Surrogate-model predictions

| Formula | Functional | Remark | Work of separation W_sep [J m-2] |
|---|---|---|---|
| cubic LiGa (100)/cubic VN (100) junction | surrogate r2SCAN+rVV10 | - | 1.3 |
| Au (001)/fluorite-structured BaF2 (111) interface | surrogate r2SCAN+rVV10 | this method failed a lab check: a work of adhesion's change between two substrates | 0.5 |
| Fm-3m Au(111) on P63/mmc Na3Sb(0001) | surrogate r2SCAN+rVV10 | this method failed a lab check: work of separation | 1 |
| Pnma P2O5(100) on Fm-3m CdO(100) | surrogate r2SCAN+rVV10 | - | 0.3 |
| cubic Ag (110)/tetragonal ZrSiSe (001) junction | surrogate r2SCAN+rVV10 | - | 0.8 |
| P4/mmm MnPd(001) on Pm-3m ScPd3(110) | surrogate r2SCAN+rVV10 | - | 3.8 |
| hexagonal Tl (10-10)/tetragonal Ba2SnO4 (001) junction | surrogate r2SCAN+rVV10 | this method failed a lab check: work of separation | 0.5 |
| R-3c Ti2O3(01-12) on Im-3m Nb(110) | surrogate r2SCAN+rVV10 | - | 2.6 |
| orthorhombic Pd3Te2 (010)/orthorhombic SrNbO3 (100) junction | surrogate r2SCAN+rVV10 | - | 1.9 |
| tetragonal VNi3 (112)/rhombohedral TlBiTe2 (10-14) junction | surrogate r2SCAN+rVV10 | this method failed a lab check: work of separation | 2.3 |
| Cmcm LaRh(111) on Fm-3m Cu(100) | surrogate r2SCAN+rVV10 | - | 2.5 |
| hexagonal ScB2 (10-11)/cubic CaF2 (110) junction | surrogate r2SCAN+rVV10 | this method failed a lab check: work of separation | 0.8 |
| cubic Rb2S (111)/hexagonal WS2 (0001) junction | surrogate r2SCAN+rVV10 | - | 0.3 |
| Fm-3m Th(111) on P63/mmc Ho(0001) | surrogate r2SCAN+rVV10 | - | 2.6 |
| orthorhombic FeAl3Si2 (001)/hexagonal Er (0001) junction | surrogate r2SCAN+rVV10 | - | 3.2 |
| monoclinic ZrTe3 (10-1)/orthorhombic PtO2 (010) junction | surrogate r2SCAN+rVV10 | this method failed a lab check: work of separation | 1.6 |
| orthorhombic MgSiN2 (100)/orthorhombic Ag3AsS4 (110) junction | surrogate r2SCAN+rVV10 | - | 1 |
| cubic ZrMo2 (111)/hexagonal Mg (0001) junction | surrogate r2SCAN+rVV10 | - | 3.2 |
| cubic ThSe (100)/cubic GaSb (100) junction | surrogate r2SCAN+rVV10 | this method failed a lab check: work of separation | 1.6 |
| cubic Fe (100)/cubic Cr (100) junction | surrogate r2SCAN+rVV10 | - | 5.8 |
| Pmmn RuB2(110) on Pnma MoO3(100) | surrogate r2SCAN+rVV10 | this method failed a lab check: work of separation | 1.8 |
| Al3Sc (111)/rock salt-structured VC (110) interface | surrogate r2SCAN+rVV10 | this method has passed no lab check, and failed one on pairs that react | 3.8 |
| hexagonal Tm (10-10)/tetragonal LaCuOS (001) junction | surrogate r2SCAN+rVV10 | this method failed a lab check: work of separation | 3 |
| Fd-3m LaNi2(100) on Pmc21 AlGaN2(010) [wurtzite (10-10)] | surrogate r2SCAN+rVV10 | this method failed a lab check: work of separation | 2.6 |